Surrogate-model predictions for possibly hypothetical materials:

We ran ML-r²SCAN shifted to the HSE06 gap on BO$_4$V in P3$_1$21 and found that its birefringence in the long-wavelength limit is 0.0206.
When Ca$_4$PbSe$_6$Sn in C2/m is calculated with ML-r²SCAN+rVV10 shifted to the HSE06 gap, the birefringence in the long-wavelength limit is 0.063.
When MnO$_6$SnTa in P4$_2$nm is calculated with ML-r²SCAN+U shifted to the HSE06 gap, the birefringence in the long-wavelength limit is 0.143.
We ran ML-r²SCAN shifted to the HSE06 gap on MgSr(CH$_2$)Cl$_2$ in Cm and found that its birefringence in the long-wavelength limit is 0.049.
We ran ML-r²SCAN+rVV10 shifted to the HSE06 gap on SrErScTe4 in I4/m and found that its birefringence in the long-wavelength limit is 0.148.
When FeH$_{36}$N$_4$O$_{32}$ in P$\bar{1}$ is calculated with ML-r²SCAN+rVV10 shifted to the HSE06 gap, the birefringence in the long-wavelength limit is 0.144.
We ran ML-r²SCAN+rVV10 shifted to the HSE06 gap on F$_6$HfIn$_2$ in P4$_1$2$_1$2 and found that its birefringence in the long-wavelength limit is 0.028.
When B$_5$H$_2$K$_3$O$_{10}$ in P4$_1$2$_1$2 is calculated with ML-r²SCAN shifted to the HSE06 gap, the birefringence in the long-wavelength limit is 0.0196.
When ordered Cs$_{1.75}$Rb$_{0.25}$PaBr$_5$O in I4mm is calculated with ML-r²SCAN+rVV10 shifted to the HSE06 gap, the birefringence in the long-wavelength limit is 0.0124.
We ran ML-r²SCAN+U shifted to the HSE06 gap on BaCoNa$_2$O$_8$Ta$_2$ in Pmn2$_1$ and found that its birefringence in the long-wavelength limit is 0.0182.
We ran ML-r²SCAN shifted to the HSE06 gap on IO$_6$Rb$_5$ in R$\bar{3}$c and found that its birefringence in the long-wavelength limit is 0.0113.
We ran ML-r²SCAN shifted to the HSE06 gap on As$_2$CsO$_8$Pa in P$\bar{3}$ and found that its birefringence in the long-wavelength limit is 0.0271.
When S$_6$Sn$_2$Tl$_3$U in C2/m is calculated with ML-r²SCAN+rVV10 shifted to the HSE06 gap, the birefringence in the long-wavelength limit is 0.129.
When Mn2EuV2O8 in R-3m is calculated with ML-r²SCAN shifted to the HSE06 gap, the birefringence in the long-wavelength limit is 0.179.
When FH$_2$O$_2$Tb in P2$_1$/m is calculated with ML-r²SCAN shifted to the HSE06 gap, the birefringence in the long-wavelength limit is 0.033.
We ran ML-r²SCAN+rVV10 shifted to the HSE06 gap on Si$_3$Ge$_5$H$_{48}$C$_{18}$ in R3 and found that its birefringence in the long-wavelength limit is 0.0081.